Estimated by a model fitted to DFT

the half-Heusler DyNiSb (100)/cubic tin telluride (100) interface was studied in ML-predicted r2SCAN+rVV10, where its work of interfacial separation equals 1.54 J/m². Within ML-predicted r2SCAN+rVV10, the tetragonal tungsten disilicide (001)/orthorhombic copper antimony disulfide (001) interface (remark: this method failed a lab check: work of separation) is found to have a work of interfacial separation of 1.36 J/m². the B-terminated yttrium diboride (0001)/copper (001) interface was studied in ML-predicted r2SCAN+rVV10 (remark: this method has passed no lab check, and failed one on pairs that react), where its work of separation (WoS) equals 4.48 J/m². Within ML-predicted r2SCAN+rVV10, La(001) on LaPO4(001) (monazite structure) (remark: this method failed a lab check: a work of adhesion's change between two substrates) is found to have a work of separation (WoS) of 1.05 J/m².